Estimated by a model fitted to DFT

Formula & Functional & Remark & Result \\
\hline
F-43m LiZnP(110) on I-42d CuInSe2(110) & ML-predicted r2SCAN+rVV10 & - & separation work 1.27 J m⁻² \\
F-43m HfPdSn(110) on F-43m BP(110) & ML-predicted r2SCAN+rVV10 & - & separation work 2.45 J m⁻² \\
Pnma CaTiO3(100) on Fddd Sc2Se3(001) & ML-predicted r2SCAN+rVV10 & - & separation work 1.28 J m⁻² \\
hexagonal Ru(10-11) on top of tetragonal TaAs(103) & ML-predicted r2SCAN+rVV10 & - & separation work 3.84 J m⁻² \\
Fm-3m BaO(100) on I-42d ZnSnP2(110) & ML-predicted r2SCAN+rVV10 & - & separation work 0.78 J m⁻² \\
cubic Mo3Ge(100) on top of face-centered cubic Al(111) & ML-predicted r2SCAN+rVV10 & - & separation work 3.77 J m⁻² \\
NaTaO3(010) covered by Al3Sc(111) & ML-predicted r2SCAN+rVV10 & this method failed a lab check: a work of adhesion's change between two substrates & ideal work of separation (W_sep) 0.84 J m⁻² \\
I4/mcm V5Si3(101) on P63/mmc Ru(0001) & ML-predicted r2SCAN+rVV10 & - & separation work 5.4 J m⁻² \\
hexagonal Ru(0001) on top of corundum-type Cr2O3(0001) & ML-predicted r2SCAN+rVV10 & this method failed a lab check: work of separation & separation work 1.82 J m⁻² \\
tetragonal FeNi(101) on top of tetragonal TeO2(101) & ML-predicted r2SCAN+rVV10 & this method failed a lab check: work of separation & separation work 1.87 J m⁻² \\
cuprite Cu2O(110) on top of rhombohedral B6P(10-11) & ML-predicted r2SCAN+rVV10 & - & separation work 1.85 J m⁻² \\
hexagonal VP(10-10) on top of half-Heusler TmNiSb(100) & ML-predicted r2SCAN+rVV10 & this method failed a lab check: work of separation & separation work 2.48 J m⁻² \\
B2 ThTe(110) on top of orthorhombic CaTi2O4(001) & ML-predicted r2SCAN+rVV10 & - & separation work 1.47 J m⁻² \\
cubic LaMg2(111) on top of rhombohedral CaSnF6(01-12) & ML-predicted r2SCAN+rVV10 & this method failed a lab check: work of separation & separation work 3.39 J m⁻² \\
R-3m Ti8C5(01-15) on Cmc21 BaZnF4(010) & ML-predicted r2SCAN+rVV10 & this method failed a lab check: work of separation & separation work 0.94 J m⁻² \\
tetragonal Sn(110) on top of cubic LaMg2(110) & ML-predicted r2SCAN+rVV10 & - & separation work 2.21 J m⁻² \\
LaInO3(100) covered by Tl(0001) & ML-predicted r2SCAN+rVV10 & this method failed a lab check: a work of adhesion's change between two substrates & ideal work of separation (W_sep) 0.78 J m⁻² \\
P-6m2 NbN(10-11) on Pnma Pt3Ge2(001) & ML-predicted r2SCAN+rVV10 & - & separation work 3.08 J m⁻² \\
hexagonal Zr(10-11) on top of orthorhombic Rb2P3(111) & ML-predicted r2SCAN+rVV10 & this method failed a lab check: work of separation & separation work 1.98 J m⁻² \\
V-terminated SrVO3(001) covered by Ce(111) & ML-predicted r2SCAN+rVV10 & this method has passed no lab check, and failed one on pairs that react & ideal work of separation (W_sep) 3.01 J m⁻² \\
hexagonal Nb2AlC(0001) on top of tetragonal Sr2TiO4(110) & ML-predicted r2SCAN+rVV10 & this method failed a lab check: work of separation & separation work 1.85 J m⁻² \\
Fm-3m ScN(100) on F-43m SiC(110) & ML-predicted r2SCAN+rVV10 & - & separation work 1.33 J m⁻² \\
Pm-3n V3Sb(111) on Fm-3m Ag(100) & ML-predicted r2SCAN+rVV10 & - & separation work 2.38 J m⁻² \\
I4/mmm TaNi2(110) on Cmcm Y3Ge4(001) & ML-predicted r2SCAN+rVV10 & - & separation work 2.9 J m⁻² \\